Machine-learning estimates, not calculations

At the surrogate r2SCAN+rVV10 level, a film of magnesium metavanadate (10-1) (C2/m) on copper indium oxide (01-12) (R-3m) shows a work of separation (WoS) of 0.77 J/m2. At the surrogate r2SCAN+rVV10 level, the interface between palladium (111) and YB-terminated yttrium diboride (11−21) (remark: this method has passed no lab check, and failed one on pairs that react) shows an interfacial cleavage energy of 4.14 J/m2. At the surrogate r2SCAN+rVV10 level, a film of RbDyO2 (10-14) (R-3m) on neodymium oxide (0001) (P-3m1) shows a work of separation (WoS) of 1.09 J/m2. At the surrogate r2SCAN+rVV10 level, P-3m1 MgBe2N2(0001) on P63/mmc MgMoN2(10-10) shows a work of separation (WoS) of 1.27 J/m2. According to surrogate r2SCAN+rVV10, the interface between potassium (110) and lanthanum phosphate (010) (remark: this method failed a lab check: a work of adhesion's change between two substrates) has an interfacial cleavage energy of 0.49 J/m2. According to surrogate r2SCAN+rVV10, a film of gold(I) bromide (001) (P42/ncm) on tetracalcium trialuminate (100) (I-43m) has a work of separation (WoS) of 0.29 J/m2. According to surrogate r2SCAN+rVV10, a film of MgCu2 (100) (Fd-3m) on silver (111) (Fm-3m) has a work of separation (WoS) of 2.28 J/m2. At the surrogate r2SCAN+rVV10 level, a film of NdHg (100) (Pm-3m) on LaCuO3 (10-14) (R-3c) shows a work of separation (WoS) of 5.4 J/m2. At the surrogate r2SCAN+rVV10 level, F-43m TiPtGe(110) on Pm-3m K3OI(110) shows a work of separation (WoS) of 1.32 J/m2. At the surrogate r2SCAN+rVV10 level, a film of bismuth (01-15) (R-3m) on copper (111) (Fm-3m) shows a work of separation (WoS) of 1.51 J/m2. According to surrogate r2SCAN+rVV10, a film of indium antimonide (100) (F-43m) on copper aluminum oxide (11-20) (R-3m) has a work of separation (WoS) of 0.72 J/m2. According to surrogate r2SCAN+rVV10, a film of HfSiS (001) (P4/nmm) on V3Sb (111) (Pm-3n) has a work of separation (WoS) of 1.82 J/m2.